- amorphous Si-doped TiO2 (13 cation % Si): ML-r2SCAN with HSE06's shift (remark: a learned potential made the glass; this method failed a lab check) predicted Tauc gap 4.08 eV
- amorphous Ge-Te (42 at.% Te, balance Ge): ML-r2SCAN with HSE06's shift (remark: a learned potential made the glass; this method failed a lab check) predicted Tauc gap 0.34 eV
- amorphous Se-S-Sb (32 at.% S and 19 at.% Sb, balance Se): ML-r2SCAN with HSE06's shift (remark: a learned potential made the glass; this method failed a lab check) predicted Tauc gap 1.39 eV
- amorphous aluminum hafnium magnesium niobium oxide (Al0.49Hf0.28Mg0.2Nb0.03O1.57): ML-r2SCAN with HSE06's shift (remark: a learned potential made the glass; this method failed a lab check) predicted Tauc gap 4.96 eV